Learned estimates of DFT results (not first-principles results).

## P₆TaV₂ (space group C2/m, No. 12)
ML-r²SCAN results
K_0: 158 GPa

## KP₂PbS₇Y (space group R3m, No. 160)
ML-r2SCAN+rVV10 results
remark: without LO-TO splitting
highest-frequency Γ mode without LO–TO splitting: 584 cm-1